Properties predicted by machine learning for known or invented materials (not simulated directly):

[ML-HSE06+SOC] junction between Zn0.875Mg0.125Se0.9375Te0.0625 and AlSb on GaAs(001) (remark: this method failed a lab check): electron barrier from Zn0.875Mg0.125Se0.9375Te0.0625 into AlSb = -0.01 eV
[ML-HSE06+SOC] junction between SiGe (Ge content 12.5%) and Hg0.0625Zn0.9375S0.0625Se0.9375 on Ge(110) (remark: this method failed a lab check): electron barrier from Si0.875Ge0.125 into Hg0.0625Zn0.9375S0.0625Se0.9375 = 0.19 eV
[ML-HSE06+SOC] In0.125Al0.875As0.25P0.75/In0.375Al0.0625Ga0.5625As0.125P0.875 on GaAs(001) (remark: this method failed a lab check): electron barrier from In0.125Al0.875As0.25P0.75 into In0.375Al0.0625Ga0.5625As0.125P0.875 = 0.31 eV
[ML-HSE06+SOC] junction between InAsP (P content 18.75%) and CdMgS (Cd content 81.25%) on InAs(001) (remark: this method failed a lab check): electron barrier from InAs0.8125P0.1875 into Cd0.8125Mg0.1875S = 0.49 eV